Output of a DFT surrogate for real and hypothetical materials.

Calculations on CaU<sub>2</sub>O<sub>7</sub> (I4<sub>1</sub>/amd) with ML-r²SCAN yield a Pugh's ratio B/G of 2.58.
Calculations on SrRe2 (Imma) with ML-r²SCAN yield a Pugh's ratio B/G of 2.31.
Calculations on Sr<sub>2</sub>Ca(BO<sub>3</sub>)<sub>2</sub> (C2/m) with ML-r²SCAN yield a Pugh's ratio B/G of 2.10.
With ML-r²SCAN, we obtain for HgPt<sub>2</sub>Te<sub>3</sub> (P-3m1) a Pugh's ratio B/G of 2.33.
With ML-r²SCAN, we obtain for Sr2Mg2As2O (I4/mmm) a Pugh's ratio B/G of 1.34.
With ML-r²SCAN, we obtain for RhSbSe (P2<sub>1</sub>/c) a Pugh's ratio B/G of 1.65.
With ML-r²SCAN, we obtain for Ce<sub>3</sub>ZrTePd<sub>4</sub>Se<sub>3</sub>O<sub>24</sub> (C2) a Pugh's ratio B/G of 2.49.
Calculations on Ce<sub>2</sub>Ag<sub>3</sub>ZnGa<sub>4</sub> (P-4m2) with ML-r²SCAN yield a Pugh's ratio B/G of 2.41.
Calculations on Ni8SiAs2 (C2/m) with ML-r²SCAN yield a Pugh's ratio B/G of 3.84.
Calculations on Rh<sub>2</sub>PtAl (R3) with ML-r²SCAN yield a Pugh's ratio B/G of 2.71.
Calculations on S2InBiSb (P21/m) with ML-r2SCAN+rVV10 yield a Pugh's ratio B/G of 2.14.
With ML-r²SCAN, we obtain for BaLaMgIn<sub>2</sub>Ni (R3) a Pugh's ratio B/G of 2.12.